Ca$_{2}$GaSbO$_{6}$ [R3], missing O atom by ML-DD-RSH-CAM (remark: further charges may be stable) => donor level (+/0) above E$_{v}$ 4.0 eV
Ca3Ti2O7 [Cmc21], I on O's site by ML-r2SCAN with HSE06 band edges (remark: further charges may be stable) => donor level (+/0) above E$_{v}$ 4.0 eV
copper antimony diselenide [Pnma], Mg at the Cu position by ML-r2SCAN+rVV10 with HSE06 band edges (remark: further charges may be stable) => donor level (+/0) above E$_{v}$ 1.2 eV
ZnGa$_{4}$S$_{7}$ [Pmn2$_{1}$], S-on-Ga antisite defect by ML-r2SCAN with HSE06 band edges (remark: further charges may be stable) => donor level (+/0) above E$_{v}$ 1.0 eV
Hf$_{3}$GeO$_{8}$ [I$\bar{4}$2m], Cl at the O position by ML-r2SCAN with HSE06 band edges (remark: further charges may be stable) => donor level (+/0) above E$_{v}$ 5.3 eV
Ba$_{3}$CaSb$_{2}$O$_{9}$ [Cc], Fe at the Sb position by ML-r2SCAN with HSE06 band edges (remark: further charges may be stable) => donor level (+/0) above E$_{v}$ 1.0 eV
ordered Hg$_{0.5}$Cd$_{0.5}$O [R$\bar{3}$m], Cl at the O position by ML-HSE06 (remark: further charges may be stable) => donor level (+/0) above E$_{v}$ 1.8 eV
ZnSnP$_{14}$ [Pnma], N at the P position by ML-r2SCAN with HSE06 band edges (remark: further charges may be stable) => donor level (+/0) above E$_{v}$ 0.0 eV
TlZnScS$_{3}$ [Cmcm], Tl-on-Sc antisite defect by ML-r2SCAN with HSE06 band edges (remark: further charges may be stable) => donor level (+/0) above E$_{v}$ 0.3 eV
HfSe2 [P-3m1], F on Se's site by ML-r2SCAN+rVV10 with HSE06 band edges (remark: further charges may be stable) => donor level (+/0) above E$_{v}$ 1.1 eV
magnesium scandium sulfide [Fd$\bar{3}$m], Nb at the Mg position by ML-r2SCAN with HSE06 band edges (remark: further charges may be stable) => donor level (+/0) above E$_{v}$ 2.1 eV
NaBi$_{3}$O$_{8}$ [C2/m], missing O atom by ML-HSE06 (remark: further charges may be stable) => donor level (+/0) above E$_{v}$ 1.3 eV